Ga0.645Co0.6548Ge0.345Ir0.0203S2 (space group I-42d) is associated with an ML-estimated band gap energy of 1.4 eV.

It is well established that the ML-estimated band-gap energy of CrAgSe1.5S0.5 is 0.74 electron-volts.

NaSiBiS4 (space group P21/c)'s room-temperature ML-estimated band gap is 2.01 electron volts.

CsLa5Cd4Te12    ML-estimated energy gap    1.67 electronvolts

Datasheet — Ge0.21TePb0.79
ML-estimated band-gap energy ........ 0.09 electron volts

Datasheet — MnEu2Si2S6O
ML-estimated energy gap ........ 2.46 electron-volts

So the ML-estimated band-gap energy of Rb2Ba2Zn3CdSe7 is 2.61 eV.

We take the ML-estimated band gap of Ge0.9Zn0.1TlS2 to be 1.8 electron volts.

AgTaTe2O7 is described by an ML-estimated band gap E_g of 3.3 eV.

K3Cr2As0.75P2.25S12 is characterized by a room-temperature ML-estimated bandgap of 1.5 electron-volts.

A: SrSiAg2Se4 [I-42m] has an ML-estimated band-gap energy of 1.5 eV.

Na2HgSi2Se6 (Cc) datasheet
ML-estimated energy gap (typ.): 2.53 eV

At 300 K, Cs3.88Rb0.12HgSe4HO0.5 (P21/c) has an ML-estimated band gap E_g of 1.8 electron-volts.

Specification: ML-estimated band-gap energy of La2Cs3Br9, 5.32 electronvolts

The ML-estimated energy gap of Hg3PS4Cl is of order 2.45 eV.

ML-estimated E_g (AlTl0.97K0.03O2 [R-3m]): 3.6 electron volts